These calculated values have been blurred a little, so none is exact.

For reference, the approximate HSE06 dopant energy at the interface relative to that in bulk Si<sub>0.5</sub>Ge<sub>0.5</sub> for substitutional Sn on Ge or Si sites at the Si<sub>0.5</sub>Ge<sub>0.5</sub>/Si(001) interface (areal density 1.69 × 10¹⁴ cm⁻²) (remark: the alloy is an ordered stand-in) is about -0.05 eV.
Within approximate r2SCAN, the E(impurity at interface) − E(impurity in bulk Si) for As in place of Ge or Si at the interface of Si0.75Ge0.25 on Si(001) (1.69×10¹⁴ per cm²) (remark: the alloy is an ordered stand-in) comes to about -0.1 eV.
For reference, the approximate r2SCAN dopant energy at the interface relative to that in bulk In<sub>0.5</sub>Al<sub>0.5</sub>As for Bi in place of As at the interface of In0.5Al0.5As on In0.5Ga0.5As(001) (0.72×10¹⁴ per cm²) is about -0.2 eV.
Result for In in place of Ge at the interface of GaAs on Ge(001) (0.78×10¹⁴ per cm²), approximate r2SCAN level, E(impurity at interface) − E(impurity in bulk Ge): -0.66 eV.
Next is zinc sitting on gallium or indium sites where the In<sub>0.25</sub>Ga<sub>0.75</sub>As layer meets the underlying GaAs(001) (areal density 1.56 × 10¹⁴ cm⁻²), where approximate HSE06 puts the dopant energy at the interface relative to that in bulk In<sub>0.25</sub>Ga<sub>0.75</sub>As at 0.07 eV.
The approximate HSE06 data give the E(impurity at interface) − E(impurity in bulk Ge) for O in an interfacial interstitial site of the Ge-on-Si<sub>0.25</sub>Ge<sub>0.75</sub>(001) heterostructure (areal density 1.59 × 10¹⁴ cm⁻²) (remark: the alloy is an ordered stand-in) as -1.81 eV.
We consider beryllium sitting on aluminum or gallium sites where the AlAs layer meets the underlying GaAs(001) (areal density 1.56 × 10¹⁴ cm⁻²), for which the approximate r2SCAN dopant energy at the interface relative to that in bulk AlAs is about -0.34 eV.
Applied to In<sub>0.5</sub>Al<sub>0.5</sub>P on In<sub>0.5</sub>Ga<sub>0.5</sub>P(001) with F incorporated interstitially at the interface (areal density 0.78 × 10¹⁴ cm⁻²), approximate r2SCAN gives the dopant energy at the interface relative to that in bulk In<sub>0.5</sub>Al<sub>0.5</sub>P as -0.1 eV.
If you need the dopant energy at the interface relative to that in bulk Al<sub>0.25</sub>Ga<sub>0.75</sub>As for magnesium sitting on aluminum or gallium sites where the Al<sub>0.25</sub>Ga<sub>0.75</sub>As layer meets the underlying GaAs(001) (areal density 1.56 × 10¹⁴ cm⁻²), approximate HSE06 gives -0.01 eV.
For the E(impurity at interface) − E(impurity in bulk Ge) of Sn in place of Ge or Si at the interface of Si0.5Ge0.5 on Ge(001) (1.55×10¹⁴ per cm²) (remark: the alloy is an ordered stand-in), approximate r2SCAN yields -0.01 eV.
According to approximate r2SCAN, the dopant energy at the interface relative to that in bulk GaAs for In<sub>0.25</sub>Ga<sub>0.75</sub>As on GaAs(001) with H incorporated interstitially at the interface (areal density 1.56 × 10¹⁴ cm⁻²) equals -0.1 eV.
